Estimated by a model fitted to DFT

With estimated HSE06, we obtain for Na on Hf's site next to Zr on Hf's site in baddeleyite-type HfO2 (remark: shallow levels aren't counted) a depth of the 0/-1 level below the CBM of 4.84 eV.